# Properties predicted by machine learning for materials that may not exist (not simulated directly)

* La2FeAlO6 [P2_1/c]: ML-DFT (r2SCAN) static k value 30.3
* SnYNiTaO6 [P-1]: ML-r2SCAN+U, with HSE06's ε∞ static k value 32.7
* Mn4B6O13 [I-42m]: ML-r2SCAN+U, with HSE06's ε∞ static k value 8.1
* K5VCdSO5 [P2_1/m]: ML-DFT (r2SCAN) static k value 8.1
* Ba3ThSe7 [Imm2]: ML-r2SCAN and r2SCAN+rVV10 static k value 11.8
* Sr2BaMgSe4 [P2/m]: ML-r2SCAN and r2SCAN+rVV10 static k value 16.8
* Rb2S3 [Cmc2_1]: ML-r2SCAN and r2SCAN+rVV10 static k value 6.14
* Rb3Na3TaNbSe8 [P-43m]: ML-r2SCAN and r2SCAN+rVV10 static k value 5.96
* Ti2NiPtSn2 [Pm]: ML-DFT (r2SCAN) static k value 28.6
* Mg2ZrO4 [C2/m]: ML-r2SCANh static k value 14.0
* BaPoO3 [Pnma]: ML-DFT (r2SCAN) static k value 36.2
* Li3Nb3OS2F12 [Cmcm]: ML-r2SCANh static k value 6.31
* CsRbAs2Cl8 [Pbcm]: ML-r2SCAN and r2SCAN+rVV10 static k value 7.2
* SrAl2O4 [P21/c]: ML-r2SCANh static k value 9.4
* Na2W2O7 [Cmc21]: ML-DFT (r2SCAN) static k value 54.3
* Bi2Ge2Se5 [P-3m1]: ML-HSEsol static k value 182
* Ba3Cr2ZrO9 [C2]: ML-r2SCAN+U static k value 38.4
* AlOBr [Pmmn]: ML-r2SCAN and r2SCAN+rVV10 static k value 6.7
* CsKSeO3 [P-3m1]: ML-DFT (r2SCAN) static k value 6.8
* Na3TlHg2F10 [P2_1]: ML-r2SCAN+U and HSE06 static k value 8.8
* CaC2O5 [Pc]: ML-hybrid DFT (HSE06) static k value 5.83
* Li8N2Po [I4_1md]: ML-r2SCANh static k value 15.0
* In7AlO12 [C2/c]: ML-DFT (r2SCAN) static k value 11.7
* CdGaScSiAs4 [Pc]: ML-r2SCANh static k value 13.0
* LaMo2O6 [C2/m]: ML-r2SCAN+U static k value 21.3
* Sc4Sb9As3Se6S18 [Cc]: ML-r2SCAN+rVV10 and HSE06 static k value 30.4
* Mg2Hf3O8 [P4_332]: ML-r2SCAN0 static k value 10.8
* NaLiAlSi4AuC6 [C2/c]: ML-DFT (r2SCAN) static k value 15.0
* RbBiS2 [R-3m]: ML-DFT (r2SCAN) static k value 48.6
* CuZn2(PO4)2 [P-1]: ML-r2SCAN and HSE06 static k value 7.1
* MnIn6Ge3Se14 [P-1]: ML-r2SCAN+rVV10 and PBEsol+U static k value 15.0
* Mo32SeS63 [P3m1]: ML-r2SCAN and r2SCAN+rVV10 static k value 12.1